Surrogate-model predictions

crystal, symmetry, case, theory, diffusion barrier [eV]
YF3, Pnma, "As(i) carrying total charge +3, orthorhombic", ML-predicted HSE06, 1.73